Estimates, from a fitted model

Columns: ML-estimated formation enthalpy [eV per atom]; ML-estimated shear modulus [GPa]; ML-estimated thermal conductivity [W/m·K]
TmZr3Cd3Fe | -0.22, 41.6, 14
ZrO5 | -1.89, 27.8, 3.4
Li3Sb2In | -0.51, 23.8, 3.4
CsLu0.995Ho0.005H4 | -0.48, 13.8, 2.1
TbTl2 | -0.43, 24.0, 16
CdSiF6 | -3.12, 22.0, 3.1
CaSb2O4 | -2.05, 19.2, 2.4
Pt3PbS2O10 | -1.06, 20.4, 3.0